K3FeH5 (C2/c, monoclinic) by ML-r²SCAN -> separation of the two highest valence bands in the VBM spin channel 0.005 eV
Au2Mg2Sr (C2/m) by ML-r²SCAN -> ħω_p,min 4.08 eV
LaInO3(100) on CuInSe2(101) by ML-r2SCAN+rVV10 -> interfacial dipole energy -0.94 eV
CeZn14Cu4Si7Au2 (I4/mmm, tetragonal) by ML-r²SCAN -> imaginary part of the dielectric function at 633 nm 31.4
FeGa2AlO6 (C2/c, monoclinic) by ML-r2SCAN shifted to the HSE06 gap -> constringence 26.6
RhMgZn2 (P4/mmm, tetragonal) by ML-r²SCAN -> cohesive energy Ec 2.86 eV per atom
Ge2Fe3Al4 (I4/mmm) by ML-r²SCAN -> saturation magnetisation μ_0M_s 0.005 T
orthorhombic perovskite BaTiO3(010) on hexagonal BN(0001) by ML-r2SCAN+rVV10 -> interfacial dipole energy -0.44 eV
Hg2Al2Se5 (P-3m1, trigonal), at T = 300 K by ML-r2SCAN+rVV10 -> lattice contribution to the thermal diffusivity 1.01 mm²/s
KNpSbS4 (Imma) by ML-r2SCAN+rVV10 -> splitting between the lowest CB and the next like-spin CB 0.00 eV
ThOsSi3 (I4mm, tetragonal) by ML-r²SCAN -> imaginary dielectric function ε2 (interband only) at 0.5 eV 18.8
AmMoO4 (P2/c, monoclinic) by ML-r²SCAN -> F_vib(1000 K) -246 meV per atom
Rb2Cu(CO3)2 (Fdd2, orthorhombic) by ML-r2SCAN and HSE06 -> optical index n 1.558
BaCa2MoSe6 (R-3, rhombohedral) by ML-r2SCAN shifted to the HSE06 gap -> long-wavelength refractive index 3.18
Zr4PtC2Sb (P-6m2, hexagonal) by ML-r²SCAN -> imaginary dielectric function ε2 (interband only) at 3 eV 12.7
AlGaAuN3 (Cmc21, orthorhombic) by ML-r²SCAN -> F_vib(50 K) 76.7 meV per atom
C12H7IN2O2Ge (P-1) by ML-r2SCAN+rVV10 shifted to the HSE06 gap -> photon energy hν at the 1 per micron onset of direct absorption 2.50 eV
Sc2MoO6 (Pbcn, orthorhombic), at T = 300 K by ML-r²SCAN -> heat-capacity-weighted mean anharmonic linewidth relative to frequency (%) 2.60
Na18H20N6Se10 (P63cm, hexagonal) by ML-r2SCAN+rVV10 shifted to the HSE06 gap -> photon energy hν at the 10 per micron onset of direct absorption 3.85 eV
Im-3m Cr(110) on Pnma Sb2Se3(100) by ML-r2SCAN+rVV10 -> shortest distance across the interface 2.42 Å
VRhNi2 (P4/mmm) by ML-r²SCAN -> C33 349 GPa
Ti6C3OCl2 (C2/m) by ML-r²SCAN -> solar absorptance of an opaque sample 46.3 %
Ce4Ge2Bi (I-42d, tetragonal) by ML-r2SCAN+rVV10 -> E 80 GPa
Ca3Sc2O5Te (P4/mmm) by ML-r2SCAN shifted to the HSE06 gap -> long-wavelength refractive index 2.16